Formula; Theory; Remark; W_sep [J m⁻²]
cubic nickel monoaluminide (110) deposited on kesterite Cu2ZnGeTe4(001); ML-r2SCAN+rVV10; this method failed a lab check; 1.4
P63/mmc Ti2AlC(0001) on R-3c GaF3(01-12); ML-r2SCAN+rVV10; this method failed a lab check; 3.4
orthorhombic La4O4Se3(100) deposited on fluorite calcium fluoride (111); ML-r2SCAN+rVV10; this method failed a lab check; 0.6
tetragonal InGaAs2(100) [zincblende (110)] deposited on cubic barium stannate (110); ML-r2SCAN+rVV10; this method failed a lab check; 1.4
R-3m NaYS2(10-11) on Pmmn Ag3Sn(100); ML-r2SCAN+rVV10; this method failed a lab check; 0.7
CsCl-type NdHg(110) deposited on rhombohedral scandium chloride (0001); ML-r2SCAN+rVV10; this method failed a lab check; 0.6
cubic lanthanum monoselenide (100) deposited on orthorhombic AlGaN2(110) [wurtzite (10-10)], lattice match 2; ML-r2SCAN+rVV10; this method failed a lab check; 1.5
P63/mmc AuSn(10-10) on Pnma NiGe(011); ML-r2SCAN+rVV10; this method failed a lab check; 1.7
cubic ScPd3(111) deposited on orthorhombic platinum silicide (100); ML-r2SCAN+rVV10; this method failed a lab check; 3.5
F-43m AlP(100) on Ama2 Sr2SnS4(010); ML-r2SCAN+rVV10; this method failed a lab check; 1.2
cubic barium fluoride (111) deposited on tetragonal barium titanate (100); ML-r2SCAN+rVV10; this method failed a lab check; 1.0
tetragonal Ca4As2O(001) deposited on rhombohedral Ca2Pt3O8(0001); ML-r2SCAN+rVV10; this method failed a lab check; 1.6